A fitted model's guesses for known or invented materials (not first-principles results)

amorphous Ho₀.₇Mg₀.₃O₁.₃₅ in contact with 4H-SiC
functional: ML-r2SCAN with hybrid band edges
remark: a learned potential made the glass; this method failed a lab check; 4f levels left out
band offset CBM(Ho₀.₇Mg₀.₃O₁.₃₅) − CBM(4H-SiC): -0.09 eV

amorphous Ta₀.₉Ti₀.₁O₁.₉₅ in contact with GaP
functional: ML-r2SCAN with hybrid band edges
remark: a learned potential made the glass; this method failed a lab check
band offset CBM(Ta₀.₉Ti₀.₁O₁.₉₅) − CBM(GaP): 0.62 eV

amorphous AlBO₃ in contact with single-layer MoTe₂
functional: ML-r2SCAN with hybrid band edges
remark: a learned potential made the glass; this method failed a lab check
band offset CBM(AlBO₃) − CBM(MoTe₂): 2.15 eV

amorphous Be₀.₈Si₀.₂S₁.₂ in contact with InGaAs₂
functional: ML-r2SCAN with hybrid band edges
remark: a learned potential made the glass; this method failed a lab check
band offset CBM(Be₀.₈Si₀.₂S₁.₂) − CBM(InGaAs₂): 2.63 eV

amorphous La₀.₇Al₀.₃O₁.₅ in contact with InP
functional: ML-r2SCAN with hybrid band edges
remark: a learned potential made the glass; this method failed a lab check
band offset CBM(La₀.₇Al₀.₃O₁.₅) − CBM(InP): 2.71 eV

amorphous Y₀.₈Ga₀.₂S₁.₅ in contact with InP
functional: ML-r2SCAN with hybrid band edges
remark: a learned potential made the glass; this method failed a lab check
band offset CBM(Y₀.₈Ga₀.₂S₁.₅) − CBM(InP): 1.69 eV

amorphous Ga₀.₆Sc₀.₄O₁.₅ in contact with 4H-SiC
functional: ML-r2SCAN with hybrid band edges
remark: a learned potential made the glass; this method failed a lab check
band offset CBM(Ga₀.₆Sc₀.₄O₁.₅) − CBM(4H-SiC): -0.19 eV

amorphous SbYO₄ in contact with single-layer MoS₂
functional: ML-r2SCAN with hybrid band edges
remark: a learned potential made the glass; this method failed a lab check
band offset CBM(SbYO₄) − CBM(MoS₂): 0.97 eV